{"formula": "amorphous Y48Se30Mg22 oxynitride with 32% N", "xc": "an ML model of a learned potential", "density [g/cm³]": 4.63}
{"formula": "non-crystalline silicon strontium aluminum oxide (Sr/(Si+Sr+Al) = 0.34, Al/(Si+Sr+Al) = 0.23)", "xc": "an ML model of a learned potential", "density [g/cm³]": 3.24}
{"formula": "non-crystalline Te-Si (33 at.% Si, balance Te)", "xc": "an ML model of a learned potential", "density [g/cm³]": 4.24}
{"formula": "non-crystalline SiTiON (29.1 at.% Si, 7.7 at.% Ti, 42.3 at.% O and 20.9 at.% N)", "xc": "an ML model of a learned potential", "density [g/cm³]": 2.79}
{"formula": "non-crystalline Te-Ga-Ge (25 at.% Ga and 9 at.% Ge, balance Te)", "xc": "an ML model of a learned potential", "density [g/cm³]": 5.23}
{"formula": "non-crystalline Sb-As-Te-S (33 at.% As, 22 at.% Te and 8 at.% S, balance Sb)", "xc": "an ML model of a learned potential", "density [g/cm³]": 5.54}
{"formula": "non-crystalline Te-As-Ge-Ga-Se (27 at.% As, 17 at.% Ge, 16 at.% Ga and 6 at.% Se, balance Te)", "xc": "an ML model of a learned potential", "density [g/cm³]": 5.06}
{"formula": "amorphous Ge45Sb11S44", "xc": "an ML model of a learned potential", "density [g/cm³]": 3.92}
{"formula": "amorphous Mg51Sr35La14 oxide", "xc": "an ML model of a learned potential", "density [g/cm³]": 4.09}
{"formula": "non-crystalline SiAlON (29.2 at.% Si, 7.3 at.% Al, 51.4 at.% O and 12.1 at.% N)", "xc": "an ML model of a learned potential", "density [g/cm³]": 2.48}
{"formula": "amorphous Mg54Al35Si11 oxide", "xc": "an ML model of a learned potential", "density [g/cm³]": 2.84}
{"formula": "non-crystalline As-Se-Ga-Sb (27 at.% Se, 23 at.% Ga and 17 at.% Sb, balance As)", "xc": "an ML model of a learned potential", "density [g/cm³]": 5.06}
{"formula": "amorphous Ti52Si26La22 oxide", "xc": "an ML model of a learned potential", "density [g/cm³]": 4.34}
{"formula": "amorphous Si96Ta4 oxide", "xc": "an ML model of a learned potential", "density [g/cm³]": 2.39}
{"formula": "non-crystalline S-As (18 at.% As, balance S)", "xc": "an ML model of a learned potential", "density [g/cm³]": 2.40}
{"formula": "amorphous As27S73", "xc": "an ML model of a learned potential", "density [g/cm³]": 2.63}
{"formula": "non-crystalline silicon aluminum oxide (Al/(Si+Al) = 0.42)", "xc": "an ML model of a learned potential", "density [g/cm³]": 2.41}
{"formula": "non-crystalline TaSiScYON (15 at.% Ta, 11.8 at.% Si, 5.3 at.% Sc, 3.6 at.% Y, 44.4 at.% O and 19.9 at.% N)", "xc": "an ML model of a learned potential", "density [g/cm³]": 5.64}
{"formula": "non-crystalline strontium aluminum lanthanum silicon oxide (Al/(Sr+Al+La+Si) = 0.38, La/(Sr+Al+La+Si) = 0.16, Si/(Sr+Al+La+Si) = 0.08)", "xc": "an ML model of a learned potential", "density [g/cm³]": 4.09}
{"formula": "non-crystalline TaON (31.3 at.% Ta, 49.5 at.% O and 19.2 at.% N)", "xc": "an ML model of a learned potential", "density [g/cm³]": 6.09}
{"formula": "non-crystalline strontium silicon yttrium oxide (Si/(Sr+Si+Y) = 0.31, Y/(Sr+Si+Y) = 0.3)", "xc": "an ML model of a learned potential", "density [g/cm³]": 4.15}
{"formula": "non-crystalline Te-Ge-S-Sb (33 at.% Ge, 14 at.% S and 11 at.% Sb, balance Te)", "xc": "an ML model of a learned potential", "density [g/cm³]": 5.13}
{"formula": "amorphous Ga38Te62", "xc": "an ML model of a learned potential", "density [g/cm³]": 5.11}
{"formula": "amorphous Ga33Sb21Te34Se12", "xc": "an ML model of a learned potential", "density [g/cm³]": 5.31}
{"formula": "non-crystalline Se-Sb-As-Ge (32 at.% Sb, 19 at.% As and 12 at.% Ge, balance Se)", "xc": "an ML model of a learned potential", "density [g/cm³]": 5.09}
{"formula": "amorphous Si23Se77", "xc": "an ML model of a learned potential", "density [g/cm³]": 3.35}
{"formula": "amorphous Si56Y37Ti7 oxynitride with 9% N", "xc": "an ML model of a learned potential", "density [g/cm³]": 3.55}
{"formula": "non-crystalline Se-Sb-Ge-S (25 at.% Sb, 18 at.% Ge and 11 at.% S, balance Se)", "xc": "an ML model of a learned potential", "density [g/cm³]": 4.64}
{"formula": "non-crystalline SiAlON (19.9 at.% Si, 18.4 at.% Al, 49.9 at.% O and 11.7 at.% N)", "xc": "an ML model of a learned potential", "density [g/cm³]": 2.68}
{"formula": "non-crystalline silicon magnesium aluminum oxide (Mg/(Si+Mg+Al) = 0.18, Al/(Si+Mg+Al) = 0.09)", "xc": "an ML model of a learned potential", "density [g/cm³]": 2.33}
{"formula": "non-crystalline SiTiON (31.3 at.% Si, 3.1 at.% Ti, 59 at.% O and 6.6 at.% N)", "xc": "an ML model of a learned potential", "density [g/cm³]": 2.34}
{"formula": "non-crystalline Se-Ge-As (24 at.% Ge and 16 at.% As, balance Se)", "xc": "an ML model of a learned potential", "density [g/cm³]": 4.10}